Estimated by a model fitted to DFT

Calculations on hexagonal Ti2InN(0001) covered by rock-salt InTe(111) with estimated r²SCAN+rVV10 yield a work of separation of 2.6 J/m².
Calculations on I4/mcm Ta2Ni(110) on P63/mmc BaNiO3(10-10) with estimated r²SCAN+rVV10 (remark: this method failed a lab check: work of separation) yield a work of separation of 3.88 J/m².
With estimated r²SCAN+rVV10, we obtain for cubic Si(100) covered by cubic ScB12(111) (remark: this method failed a lab check: work of separation) a work of separation of 3.36 J/m².
Calculations on the Bi(0001)/Ti-terminated Ti2SC(0001) (211 MAX type) interface with estimated r²SCAN+rVV10 (remark: this method has passed no lab check, and failed one on pairs that react) yield a work of separation of 1.87 J/m².
With estimated r²SCAN+rVV10, we obtain for Pm-3m VRh3(110) on P21/c MoO2(10-1) a work of separation of 2.88 J/m².
With estimated r²SCAN+rVV10, we obtain for cubic ScAl3(100) covered by orthorhombic SrRuO3(010) a work of separation of 4.98 J/m².
With estimated r²SCAN+rVV10, we obtain for tetragonal PtS(101) covered by cubic PbTe(100) a work of separation of 0.95 J/m².
Calculations on P-4m2 AlGaAs2(100) [zincblende (110)] on Pmmm KAuO2(010) with estimated r²SCAN+rVV10 yield a work of separation of 0.23 J/m².
With estimated r²SCAN+rVV10, we obtain for tetragonal ZrSiS(001) covered by tetragonal CuAl2(110) a work of separation of 0.79 J/m².
Calculations on cubic BAs(110) covered by bcc W(100) with estimated r²SCAN+rVV10 (remark: this method failed a lab check: work of separation) yield a work of separation of 3.92 J/m².
With estimated r²SCAN+rVV10, we obtain for cubic CuCl(111)A covered by fcc Al(111) (remark: this method failed a lab check: work of separation) a work of separation of 0.46 J/m².
With estimated r²SCAN+rVV10, we obtain for Pt(111) on C-ended W2C(110) (ζ-Fe2N structure) (remark: this method has passed no lab check, and failed one on pairs that react) a work of separation of 3.83 J/m².
Calculations on rhombohedral NaInSe2(10-14) covered by orthorhombic Sr3Sn2O7(100) with estimated r²SCAN+rVV10 yield a work of separation of 0.98 J/m².
Calculations on R-3m RbDyO2(0001) on F-43m BeS(111)B with estimated r²SCAN+rVV10 yield a work of separation of 0.46 J/m².
Calculations on Fm-3m Au(100) on Pm-3m YAg(100) with estimated r²SCAN+rVV10 yield a work of separation of 3.61 J/m².
With estimated r²SCAN+rVV10, we obtain for cubic PdCu3(100) covered by A15 Nb3Au(100) a work of separation of 4.05 J/m².
With estimated r²SCAN+rVV10, we obtain for trigonal SrMg2Bi2(0001) covered by rhombohedral RbSmS2(0001) a work of separation of 0.24 J/m².
Calculations on orthorhombic Pd3B(001) covered by fcc Pt(110) with estimated r²SCAN+rVV10 yield a work of separation of 3.5 J/m².
Calculations on tetragonal Ga2AsP(112) [zincblende (110)] covered by perovskite PrScO3(001) with estimated r²SCAN+rVV10 yield a work of separation of 1.38 J/m².
Calculations on tetragonal KN3(001) covered by antiperovskite Ti3InN(100) with estimated r²SCAN+rVV10 (remark: this method failed a lab check: work of separation) yield a work of separation of 1.86 J/m².
With estimated r²SCAN+rVV10, we obtain for the Pb(111)/SiO2(100) (rutile structure) interface (remark: this method failed a lab check: a work of adhesion's change between two substrates) a work of separation of 0.37 J/m².
Calculations on K(110) on Si-ended Ti3SiC2(0001) (312 MAX structure) with estimated r²SCAN+rVV10 (remark: this method has passed no lab check, and failed one on pairs that react) yield a work of separation of 1.24 J/m².
With estimated r²SCAN+rVV10, we obtain for cubic CoSi2(111) covered by fcc Al(100) a work of separation of 2.32 J/m².
Calculations on cubic ZrO2(110) covered by rock-salt InTe(110) with estimated r²SCAN+rVV10 (remark: this method failed a lab check: work of separation) yield a work of separation of 0.89 J/m².